Machine-learning estimates, not calculations

| compound | method | remark | result |
|---|---|---|---|
| Pm-3m MgAu(110) on Cc Ga2Se3(010) | surrogate r2SCAN+rVV10 | this method failed a lab check: work of separation | ideal work of separation (W_sep) 1.01 J/m^2 |
| Co2B(110) grown on Nb2B3(010) | surrogate r2SCAN+rVV10 | - | ideal work of separation (W_sep) 5.03 J/m^2 |
| CrB(111) grown on Hf2S(10-12) | surrogate r2SCAN+rVV10 | - | ideal work of separation (W_sep) 3.84 J/m^2 |
| Mg(10-11) grown on rhombohedral BaTiO3(11-20) | surrogate r2SCAN+rVV10 | this method failed a lab check: work of separation | ideal work of separation (W_sep) 1.26 J/m^2 |
| TaNi2(001) grown on TaB2(10-12) | surrogate r2SCAN+rVV10 | - | ideal work of separation (W_sep) 5.11 J/m^2 |
| V2C(010) grown on Ta2Ni(110) | surrogate r2SCAN+rVV10 | - | ideal work of separation (W_sep) 5.65 J/m^2 |
| MgTe(10-10) grown on Sr3GeO(010) | surrogate r2SCAN+rVV10 | - | ideal work of separation (W_sep) 1.17 J/m^2 |
| I4/mcm W5Si3(110) on R-3 Mo3Te4(01-12) | surrogate r2SCAN+rVV10 | - | ideal work of separation (W_sep) 1.76 J/m^2 |
| Pt3Sn(111) on Al-terminated Ti3AlC2(0001) (312 MAX structure) | surrogate r2SCAN+rVV10 | this method has passed no lab check, and failed one on pairs that react | separation work 3.75 J/m^2 |
| P63/mcm Hf5Si3(0001) on P6/mmm YSi2(10-11) | surrogate r2SCAN+rVV10 | - | ideal work of separation (W_sep) 2.79 J/m^2 |
| HfMo2(110) grown on RbTbSe2(10-14) | surrogate r2SCAN+rVV10 | this method failed a lab check: work of separation | ideal work of separation (W_sep) 1.59 J/m^2 |
| P6222 TaGe2(0001) on P6/mmm BaAg5(0001) | surrogate r2SCAN+rVV10 | - | ideal work of separation (W_sep) 2.03 J/m^2 |
| PdCu3(100) grown on VB(010) | surrogate r2SCAN+rVV10 | - | ideal work of separation (W_sep) 4.05 J/m^2 |
| BaZnO2(01-12) grown on Li2S(110) | surrogate r2SCAN+rVV10 | - | ideal work of separation (W_sep) 0.97 J/m^2 |
| P63/mmc AlTi4N3(0001) on R-3m RbErO2(10-14) | surrogate r2SCAN+rVV10 | this method failed a lab check: work of separation | ideal work of separation (W_sep) 1.55 J/m^2 |
| ScAl3(110) grown on CoPt(101) | surrogate r2SCAN+rVV10 | - | ideal work of separation (W_sep) 3.54 J/m^2 |